Q: What does ML-r²SCAN+rVV10 give for Hf2Nb3Se5Br2Cl3 (No. 8)?
A: The m_e* is 1.46 mₑ.

Q: What does ML-r²SCAN+rVV10 give for CaMg2BiP (No. 5)?
A: The m_e* is 0.35 mₑ.

Q: What does ML-r²SCAN+rVV10 give for Pu4Tl2Cl7F7 (No. 65)?
A: The m_e* is 17.4 mₑ.

Q: What does ML-r²SCAN+rVV10 give for C5H10N2Mg5 (P-1)?
A: The m_e* is 1.11 mₑ.

Task: estimate the ML-r²SCAN result for Sr2GaTaO6 (No. 12).
Answer: m_e* 1.26 mₑ

Task: estimate the ML-r²SCAN result for YCuF5 (No. 2).
Answer: m_e* 21.1 mₑ

Task: estimate the ML-r²SCAN result for Nd3HgZrS7 (P-1).
Answer: m_e* 1.52 mₑ

Task: estimate the ML-r²SCAN+rVV10 result for NaHgInBr6 (No. 149).
Answer: m_e* 0.44 mₑ

Task: estimate the ML-r²SCAN+rVV10 result for PrCrN3 (No. 62).
Answer: m_e* 1.45 mₑ

Task: estimate the ML-r²SCAN result for ordered PtZr0.75Ti0.25O3 (No. 8).
Answer: m_e* 1.38 mₑ

Task: estimate the ML-r²SCAN+rVV10 result for K2Rh2NpS6 (No. 12).
Answer: m_e* 1.69 mₑ

Q: What does ML-r²SCAN give for CoTc2HgF14 (No. 166)?
A: The m_e* is 9.2 mₑ.